Surrogate-model predictions

crystal & symmetry & system & theory & remark & result \\
\hline
hexagonal SiC & No. 186 & interstitial Cd diffusion, 4H, neutral & ML-r2SCAN & - & migration barrier 1.12 eV \\
hexagonal La$_{2}$O$_{3}$ & No. 164 & $\mathrm{Cu_{i}}$–$\mathrm{Y_{La}}$ & surrogate HSE06 & - & pairing energy (positive if bound) for $\mathrm{Y_{La}}^{0}$ + $\mathrm{Cu_{i}}^{-}$ → ($\mathrm{Y_{La}}$–$\mathrm{Cu_{i}}$)$^{-}$ 0.28 eV \\
tetragonal HfSiO$_{4}$ & No. 141 & $\mathrm{Ta_{Si}}$–$\mathrm{Ge_{Hf}}$ & ML-estimated HSE06 & - & pairing energy (positive if bound) for neutral defects 1.44 eV \\
baddeleyite-type HfO$_{2}$ & - & $\mathrm{K_{i}}$–$\mathrm{Y_{Hf}}$ & ML-predicted HSE06 & - & pairing energy (positive if bound) for $\mathrm{Y_{Hf}}^{0}$ + $\mathrm{K_{i}}^{+}$ → ($\mathrm{Y_{Hf}}$–$\mathrm{K_{i}}$)$^{+}$ 0.18 eV \\
diamond (C) & - & $\mathrm{F_{i}}$–$\mathrm{Ag_{C}}$ & ML-estimated HSE06 & - & pairing energy (positive if bound) for $\mathrm{Ag_{C}}^{0}$ + $\mathrm{F_{i}}^{-}$ → ($\mathrm{Ag_{C}}$–$\mathrm{F_{i}}$)$^{-}$ 2.14 eV \\
alpha-quartz SiO$_{2}$ & - & $\mathrm{Cu_{i}}$–$\mathrm{Be_{i}}$ & surrogate HSE06 & - & pairing energy (positive if bound) for $\mathrm{Be_{i}}^{2+}$ + $\mathrm{Cu_{i}}^{+}$ → ($\mathrm{Be_{i}}$–$\mathrm{Cu_{i}}$)$^{3+}$ -1.59 eV \\
monoclinic ZnGaInO$_{4}$ & No. 10 & $\mathrm{Sc_{Zn}}$–$\mathrm{Mn_{Ga}}$, an ordered alloy & estimated HSE06 & - & pairing energy (positive if bound) for $\mathrm{Mn_{Ga}}^{2+}$ + $\mathrm{Sc_{Zn}}^{+}$ → ($\mathrm{Mn_{Ga}}$–$\mathrm{Sc_{Zn}}$)$^{3+}$ -0.55 eV \\
B4 ZnO & - & $\mathrm{K_{i}}$–$\mathrm{V_{Zn}}$ & ML-predicted HSE06 & - & pairing energy (positive if bound) for $\mathrm{V_{Zn}}^{2-}$ + $\mathrm{K_{i}}^{+}$ → ($\mathrm{V_{Zn}}$–$\mathrm{K_{i}}$)$^{-}$ 2.38 eV \\
diamond-cubic Ge & Fd-3m & Sb on Ge's site next to interstitial Li & ML-predicted HSE06 & - & pairing energy (positive if bound) for neutral defects -0.08 eV \\
GaN & P63mc & Si migration by the interstitial mechanism, wurtzite, charge 0 & ML-r2SCAN & - & migration barrier 1.24 eV \\
alpha-Al2O3 & R-3c & I on O's site next to interstitial F & surrogate HSE06 & shallow levels aren't counted & transition level ε(0/+) measured from the VBM 1.69 eV \\
cubic ZnS & No. 216 & interstitial W diffusion, zinc-blende, neutral & surrogate HSE06 & - & migration barrier 1.21 eV \\
C-type Sc$_{2}$O$_{3}$ & - & $\mathrm{K_{i}}$–$\mathrm{V_{O}}$ & ML-HSE06 & shallow levels aren't counted & transition level ε(+/2+) measured down from the CBM 2.14 eV \\
α-quartz GeO2 & P3121 & As on Ge's site next to Sn on Ge's site & ML-predicted HSE06 & - & pairing energy (positive if bound) for $\mathrm{As_{Ge}}^{+}$ + $\mathrm{Sn_{Ge}}^{0}$ → ($\mathrm{As_{Ge}}$–$\mathrm{Sn_{Ge}}$)$^{+}$ 0.12 eV \\
CuAu-type In$_{0.5}$Ga$_{0.5}$As & - & $\mathrm{S_{As}}$–$\mathrm{Hf_{Ga}}$, an ordered alloy & ML-predicted HSE06 & - & pairing energy (positive if bound) for neutral defects -0.02 eV \\
2H-WSe2 & P63/mmc & Na on W's site next to P on Se's site & ML-predicted HSE06 & shallow levels aren't counted & transition level ε(−/0) measured from the VBM 0.57 eV \\
wurtzite AlN & No. 186 & $\mathrm{O_{i}}$–$\mathrm{P_{N}}$ & surrogate HSE06 & - & pairing energy (positive if bound) for Fermi energy at mid-gap 0.88 eV \\
monoclinic ordered Hf$_{0.5}$Zr$_{0.5}$O$_{2}$ & No. 7 & $\mathrm{P_{Zr}}$–$\mathrm{B_{Hf}}$, an ordered alloy & surrogate HSE06 & shallow levels aren't counted & transition level ε(2+/3+) measured from the VBM 0.46 eV \\
zinc-blende InP & F-43m & Cd on In's site next to F on P's site & ML-predicted HSE06 & - & pairing energy (positive if bound) for $\mathrm{Cd_{In}}^{-}$ + $\mathrm{F_{P}}^{0}$ → ($\mathrm{Cd_{In}}$–$\mathrm{F_{P}}$)$^{-}$ 0.46 eV \\
cubic CdTe & No. 216 & diffusion of Cd-site Mn via Cd vacancies, zinc-blende, -2 charge state & surrogate HSE06 & - & migration barrier 1.23 eV \\
monoclinic ZrO2 & P21/c & C on Zr's site next to Sb on Zr's site & surrogate HSE06 & - & pairing energy (positive if bound) for $\mathrm{C_{Zr}}^{2-}$ + $\mathrm{Sb_{Zr}}^{-}$ → ($\mathrm{C_{Zr}}$–$\mathrm{Sb_{Zr}}$)$^{3-}$ 0.52 eV \\
bixbyite In2O3 & Ia-3 & Ba on In's site next to interstitial Na & ML-estimated HSE06 & shallow levels aren't counted & transition level ε(0/+) measured down from the CBM 2.09 eV \\
h-BN & P63/mmc & B on N's site next to Mo on B's site & estimated HSE06 & shallow levels aren't counted & transition level ε(0/+) measured from the VBM 2.94 eV \\
rutile SnO$_{2}$ & - & $\mathrm{N_{O}}$–$\mathrm{Ge_{Sn}}$ & ML-estimated HSE06 & shallow levels aren't counted & transition level ε(4+/5+) measured from the VBM 0.47 eV \\